Approximate values: calculated results with some random noise added.

The predicted conduction band offset of the second layer with respect to the first layer for InAs/In0.125Al0.875Sb on InAs(001), using approximate HSE06 + spin-orbit coupling, is about 0.91 eV.
The approximate dielectric-dependent hybrid + spin-orbit coupling prediction for the conduction band offset of the second layer with respect to the first layer of K0.5Na0.5Nb0.5Sb0.5O3/SrHfO3 on La0.5Y0.5ScO3(001) (remark: this method failed a lab check: barrier for electrons) is 1.7 eV.
Modelling the InGaSb (In fraction 0.25)/InAlAs (In fraction 0.8125) heterojunction, (001) orientation, at the in-plane lattice constant of InAs with approximate HSE06 + spin-orbit coupling, one finds that the conduction band offset of the second layer with respect to the first layer is about -0.23 eV.
In the case of the AlGaN (Al fraction 0.3125)/GaN heterojunction, (0001) orientation, at the in-plane lattice constant of GaN, the conduction band offset of the second layer with respect to the first layer from approximate HSE06 + spin-orbit coupling is about -0.31 eV.
In the approximate HSE06 + spin-orbit coupling description of the GaP/Al$_{0.125}$Ga$_{0.875}$As$_{0.25}$P$_{0.75}$ heterojunction, (001) orientation, at the in-plane lattice constant of GaP, the conduction band offset of the second layer with respect to the first layer is -0.03 eV.
With exchange and correlation described by approximate HSE06 + spin-orbit coupling, the conduction band offset of the second layer with respect to the first layer for the AlAs/In$_{0.1875}$Al$_{0.5625}$Ga$_{0.25}$P heterojunction, (001) orientation, at the in-plane lattice constant of GaAs is 0.00 eV.
In this work, the conduction band offset of the second layer with respect to the first layer for the Ge/Zn$_{0.6875}$Mg$_{0.3125}$S$_{0.3125}$Se$_{0.6875}$ heterojunction, (110) orientation, at the in-plane lattice constant of GaAs (remark: this method failed a lab check: barrier for electrons) at the approximate HSE06 + spin-orbit coupling level is 0.25 eV.
Approximate HSE06 + spin-orbit coupling | the In$_{0.3125}$Ga$_{0.6875}$As$_{0.0625}$P$_{0.9375}$/AlAs heterojunction, (001) orientation, at the in-plane lattice constant of AlAs | conduction band offset of the second layer with respect to the first layer | 0.0 eV
For the InGaAs (In fraction 0.4375)/In$_{0.4375}$Al$_{0.375}$Ga$_{0.1875}$As heterojunction, (001) orientation, at the in-plane lattice constant of GaAs, the conduction band offset of the second layer with respect to the first layer expected from approximate HSE06 + spin-orbit coupling is 0.37 eV.
The approximate HSE06 + spin-orbit coupling result for the conduction band offset of the second layer with respect to the first layer of the SiGe (Ge fraction 0.375)/Si heterojunction, (110) orientation, at the in-plane lattice constant of Si is 0.3 eV.
